ML-r2SCAN+rVV10, averaged at 300 K gives Ga1 In3 O16 Ta4 (P2_1) a mean hole mass of 4.4 mₑ.
ML-HSE06 with spin–orbit coupling predicts that In0.875Ga0.125As/Al0.5Ga0.5As on AlP0.8125Sb0.1875(001) (remark: this method failed a lab check) has a hole barrier from the first layer into the second of 0.59 eV.
ML-DFT (r2SCAN) predicts that Mg1 Pt2 Sc1 (P4/mmm) has a bulk modulus of 140 GPa.
ML-G0W0 with spin-orbit coupling predicts that Cu6 Ho3 La3 Sb8 (I-43d) (remark: 4f levels left out) has a predicted band gap of 0.49 eV.
ML-r2SCAN+rVV10 gives a-HfO2-SiO2-ZrO2 (molar ratio 65:28:7) (remark: a learned potential made the glass) a density of 7.11 g/cm³.
ML-DFT (r2SCAN) gives the (1 1 2) ditantalum silicide surface (I4/mcm) a work function of 3.96 eV.
ML-r2SCAN+U and HSE06 gives Be2 O3 Zn1 (P2_12_12_1) a static dielectric constant of 7.9.
ML-hybrid DFT (HSE06) predicts that Cr on Mg's site in Er2MgSe4 (Fd-3m) (remark: further charges may be stable; 4f levels left out) has a transition level above valence band (+1/0) of 0.42 eV.